Surrogate-model predictions

ML-estimated HSE06 run on hexagonal lanthanum oxide, Fe_i–H_i pair (remark: shallow levels aren't counted) finished: transition level above valence band (+2/+1) = 3.01 eV
ML-estimated HSE06 run on c-boron nitride, V_N–Na_i pair (remark: shallow levels aren't counted) finished: transition level above valence band (+1/0) = 3.21 eV
ML-HSE06 run on bixbyite In2O3 (Ia-3), Ca on In's site next to N on O's site (remark: shallow levels aren't counted) finished: transition level above valence band (+3/+2) = 1.23 eV
ML-HSE06 run on germanium-I, S_Ge–Cl_i pair (remark: shallow levels aren't counted) finished: transition level above valence band (+1/0) = 0.66 eV
surrogate HSE06 run on monoclinic HfO2 (P21/c), Ag on Hf's site next to interstitial N (remark: shallow levels aren't counted) finished: transition level above valence band (-1/-2) = 2.73 eV
ML-HSE06 run on corundum (alumina), Cl_O–Ta_Al pair (remark: shallow levels aren't counted) finished: transition level above valence band (0/-1) = 6.83 eV
ML-predicted HSE06 run on monoclinic zirconia, N_O–Fe_i pair (remark: shallow levels aren't counted) finished: transition level above valence band (+2/+1) = 1.99 eV
ML-HSE06 run on diamond cubic Si (Fd-3m), vacancy of Si next to interstitial Fe (remark: shallow levels aren't counted) finished: transition level above valence band (0/-1) = 0.81 eV